However they are worded, all statements below give machine-learned estimates of the named method's results, not calculations or measurements. Some random noise has been added.

The entry for the dopant-decorated vacancy Mg3V in silicon after capturing an interstitial N atom (remark: all defects neutral) records the ML-predicted HSE06 interstitial trapping energy as 4.02 eV.
What does ML-predicted HSE06 give for the binding energy (positive if they attract) (between neutral defects) of a defect pair of silver at a substitutional site and interstitial manganese in germanium? 1.3 eV.
The ML-predicted HSE06 result for the capture energy (drop in energy on adding one neutral interstitial to the neutral cluster) of an extra N atom between lattice sites bound to the vacancy-dopant cluster As4V in diamond-cubic Ge is 0.20 eV.
System: an interstitial Li atom trapped by the vacancy-dopant cluster GaV in Si-I; functional: ML-predicted HSE06; interstitial binding energy (relative to the existing neutral cluster and a distant neutral interstitial, positive if bound): 1.33 eV.
For a monovacancy with two Sb and one Be substituted in its first shell in diamond cubic Si (Fd-3m), the total binding energy (neutral cluster relative to all its separate neutral parts, positive if bound) at the ML-predicted HSE06 level of theory is about 5.0 eV.
System: the Co-Zr pair (Co_i–Zr_Si) in Si; functional: ML-predicted HSE06; complex binding energy for neutral defects (> 0 is attractive): 1.6 eV.
For Li on Si's site next to interstitial W in diamond cubic Si (Fd-3m), the ML-predicted HSE06 pairing energy for neutral pair from neutral constituents (energy released on pairing) is 2.2 eV.
ML-predicted HSE06 puts the pair binding energy for neutral pair from neutral constituents (isolated defects minus complex) for Co on Si's site next to interstitial Ag in diamond cubic Si (Fd-3m) at 1.45 eV.
The binding energy (positive if they attract) (between neutral defects) that ML-predicted HSE06 assigns to a vacancy of Ge next to Au on Si's site in zinc-blende SiGe (F-43m, an ordered alloy) is 1.6 eV.
The binding energy (neutral pair from neutral constituents, positive = bound) obtained with ML-predicted HSE06 for the Sb_{Si}–Mn_{i} center in zinc-blende SiGe (No. 216, an ordered alloy) is 0.25 eV.
The complex binding energy for neutral pair from neutral constituents (isolated defects minus complex) that ML-predicted HSE06 assigns to Sc on Ge's site next to Sn on Si's site in zinc-blende SiGe (F-43m, an ordered alloy) is 0.4 eV.
